Machine-learning estimates, not calculations

crystal & method & remark & W_sep [J/m²] \\
\hline
DyH₂(110) (Fm3̄m)/HfMo₂(100) (Fd3̄m) interface & ML-r²SCAN+rVV10 & - & 2.89 \\
Pt(111)/Ta-terminated Ta₂N(101̄1) & ML-r²SCAN+rVV10 & this method has passed no lab check, and failed one on pairs that react & 5.74 \\
Cmce BaSiN2(010) on P21/c LaTaO4(100) & ML-r²SCAN+rVV10 & - & 0.84 \\
AlB₂(0001) (P6/mmm)/HfMo₂(111) (Fd3̄m) interface & ML-r²SCAN+rVV10 & - & 6.22 \\
Rh(100) (Fm3̄m)/La₂Pd₂O₅(100) (P4₂/m) interface & ML-r²SCAN+rVV10 & this method failed a lab check: work of separation & 1.64 \\
Li(110)/Mo₂C(101) & ML-r²SCAN+rVV10 & this method has passed no lab check, and failed one on pairs that react & 2.46 \\
Ru(0001)/Y-terminated YB₂(112̄1) & ML-r²SCAN+rVV10 & this method has passed no lab check, and failed one on pairs that react & 3.06 \\
Co₂Si(101) (Pnma)/AgYTe₂(101) (P4̄2₁m) interface & ML-r²SCAN+rVV10 & this method failed a lab check: work of separation & 2.02 \\